Estimated by a model fitted to DFT

wurtzite AlN (P63mc), As–C complex (As(N)–C(Al)) by ML-estimated HSE (remark: shallow levels aren't counted) → E(−2/−3) - E_VBM 5.02 eV
monoclinic HfO2 (P21/c), Si–Ni complex (Si(O)–Ni(i)) by ML-predicted HSE (remark: shallow levels aren't counted) → E(+6/+4) - E_VBM 1.91 eV
ordered Hf0.5Zr0.5O2 (Pc), Al–Te complex (Al(Hf)–Te(O)), an ordered alloy by ML-predicted HSE (remark: shallow levels aren't counted) → E(+3/+1) - E_VBM 1.78 eV
bixbyite In2O3 (Ia-3), K–F complex (K(In)–F(i)) by ML-estimated HSE (remark: shallow levels aren't counted) → E(0/−1) - E_VBM 0.97 eV
wurtzite GaN (P63mc), C–K complex (C(N)–K(i)) by ML-estimated HSE (remark: shallow levels aren't counted) → E(+1/0) - E_VBM 0.38 eV
baddeleyite (ZrO2), C–Se complex (C(O)–Se(O)) by ML-HSE (remark: shallow levels aren't counted) → E(+1/0) - E_VBM 2.94 eV
β-Ga2O3 (C2/m), Si on O's site next to interstitial C by ML-estimated HSE (remark: shallow levels aren't counted) → E(0/−1) - E_VBM 3.95 eV
4H-SiC, B–Sn complex (B(Si)–Sn(Si)) by ML-estimated HSE (remark: shallow levels aren't counted) → E(0/−1) - E_VBM 0.4 eV
cubic diamond (C), Si–Cu complex (Si(C)–Cu(i)) by surrogate HSE (remark: shallow levels aren't counted) → E(+1/0) - E_VBM 3.35 eV